crystal  space group  system  theory  remark  result
Li2SiO3 (100) (lithium metasilicate structure) with a Ce (001) overlayer  -  -  ML-r2SCAN+rVV10 with HSE06 band edges  -  ΦBn 1.61 eV
Nb3Sn on GaN(0001)  -  -  ML-r2SCAN with HSE06 band edges  this method failed a lab check  ΦBn 0.68 eV
Ba2SrAs4  Fdd2  tin incorporated on the arsenic sublattice (Sn_{As})  ML-r2SCAN+rVV10 with HSE06 band edges  further charges may be stable  (+/0) charge transition level above the VBM 0.23 eV
In6Sn3O8F4  P21/c  -  ML-r2SCAN+rVV10  without LO-TO splitting  maximum zone-center phonon frequency (no LO-TO splitting) 658 cm-1